Estimates for ideal, clean interfaces

Task: estimate the ML-estimated r2SCAN+rVV10 result for Ba$_{2}$MgWO$_{6}$(110) [Fm-3m] deposited on SnO$_{2}$(100) [P4$_{2}$/mnm].
Answer: work of separation W$_{sep}$ 1.33 J/m^2

Task: estimate the ML-estimated r2SCAN+rVV10 result for Cu$_{6}$Sn$_{5}$(001) [C2/c] deposited on Si$_{3}$Ge(110) [P-4m2] [diamond structure (100)] (remark: this method failed a lab check: work of separation).
Answer: work of separation W$_{sep}$ 2.17 J/m^2

Q: What does ML-estimated r2SCAN+rVV10 give for Cu$_{2}$CdSiTe$_{4}$(110) [I-42m] deposited on TiPtGe(110) [F-43m]?
A: The work of separation W$_{sep}$ is 1.75 J/m^2.

Q: What does ML-estimated r2SCAN+rVV10 give for Pt(001) on TiO2(101) (anatase structure) (remark: this method failed a lab check: a work of adhesion's change between two substrates)?
A: The work of separation W$_{sep}$ is 0.92 J/m^2.

Q: What does ML-estimated r2SCAN+rVV10 give for Pnma NiSi(011) on P4/mbm RbAlF4(100) (remark: this method failed a lab check: work of separation)?
A: The work of separation W$_{sep}$ is 0.6 J/m^2.

Task: estimate the ML-estimated r2SCAN+rVV10 result for YGe$_{3}$(001) [Cmcm] deposited on CdS(10-10) [P6$_{3}$mc] (remark: this method failed a lab check: work of separation).
Answer: work of separation W$_{sep}$ 0.85 J/m^2

Q: What does ML-estimated r2SCAN+rVV10 give for C2/m CuAl(10-1) on Pm-3m ZrIr3(100)?
A: The work of separation W$_{sep}$ is 5.45 J/m^2.

Q: What does ML-estimated r2SCAN+rVV10 give for NiGe(001) [Pnma] deposited on V$_{2}$GaC(0001) [P6$_{3}$/mmc]?
A: The work of separation W$_{sep}$ is 3.85 J/m^2.

Task: estimate the ML-estimated r2SCAN+rVV10 result for P212121 Ag2SiO3(011) on P63/mmc BaAgP(10-12).
Answer: work of separation W$_{sep}$ 2.15 J/m^2

Task: estimate the ML-estimated r2SCAN+rVV10 result for NbGa$_{3}$(101) [I4/mmm] deposited on SrPd$_{2}$(100) [Fd-3m].
Answer: work of separation W$_{sep}$ 2.67 J/m^2

Q: What does ML-estimated r2SCAN+rVV10 give for Li(100) [Im-3m] deposited on Ta$_{3}$B$_{2}$(111) [P4/mbm]?
A: The work of separation W$_{sep}$ is 2.42 J/m^2.

Q: What does ML-estimated r2SCAN+rVV10 give for P-6m2 TaN(10-11) on I4/mmm TaNi2(110)?
A: The work of separation W$_{sep}$ is 4.8 J/m^2.

Task: estimate the ML-estimated r2SCAN+rVV10 result for Rh(001) on LaAlO3(11−20) (rhombohedral perovskite structure) (remark: this method failed a lab check: a work of adhesion's change between two substrates).
Answer: work of separation W$_{sep}$ 1.73 J/m^2

Q: What does ML-estimated r2SCAN+rVV10 give for Cu$_{2}$MgSiSe$_{4}$(010) [Pmn2$_{1}$] deposited on Cu$_{3}$PSe$_{4}$(010) [Pmn2$_{1}$]?
A: The work of separation W$_{sep}$ is 0.69 J/m^2.

Q: What does ML-estimated r2SCAN+rVV10 give for Pd₄S(100) on top of LaCrO₃(100) (remark: this method failed a lab check: work of separation)?
A: The work of separation W$_{sep}$ is 1.66 J/m^2.

Task: estimate the ML-estimated r2SCAN+rVV10 result for Li(110) [Im-3m] deposited on TbN(100) [Fm-3m] (remark: this method failed a lab check: work of separation).
Answer: work of separation W$_{sep}$ 1.22 J/m^2

Q: What does ML-estimated r2SCAN+rVV10 give for InPS$_{4}$(100) [I-4] deposited on CaZrO$_{3}$(010) [Pnma]?
A: The work of separation W$_{sep}$ is 0.46 J/m^2.

Q: What does ML-estimated r2SCAN+rVV10 give for W(110) [Im-3m] deposited on CaO$_{2}$(001) [I4/mmm] (remark: this method failed a lab check: work of separation)?
A: The work of separation W$_{sep}$ is 6.93 J/m^2.

Task: estimate the ML-estimated r2SCAN+rVV10 result for TaRuSb(110) [F-43m] deposited on MoO$_{3}$(100) [Pnma].
Answer: work of separation W$_{sep}$ 2.03 J/m^2

Q: What does ML-estimated r2SCAN+rVV10 give for CoAl(110) bonded to MoB(112) (α-MoB type) (remark: this method has passed no lab check, and failed one on pairs that react)?
A: The work of separation W$_{sep}$ is 3.98 J/m^2.

Task: estimate the ML-estimated r2SCAN+rVV10 result for Cu(100) [Fm-3m] deposited on CuAu$_{3}$(111) [Pm-3m].
Answer: work of separation W$_{sep}$ 2.98 J/m^2

Task: estimate the ML-estimated r2SCAN+rVV10 result for CuTe(001) [Pmmn] deposited on Co(110) [Fm-3m].
Answer: work of separation W$_{sep}$ 1.54 J/m^2

Task: estimate the ML-estimated r2SCAN+rVV10 result for P6/mmm BaAg5(0001) on P3121 GeO2(10-10) (remark: this method failed a lab check: work of separation).
Answer: work of separation W$_{sep}$ 2.64 J/m^2

Q: What does ML-estimated r2SCAN+rVV10 give for I4/mmm SrGa4(103) on P63/mmc Nb2AlC(0001)?
A: The work of separation W$_{sep}$ is 3.28 J/m^2.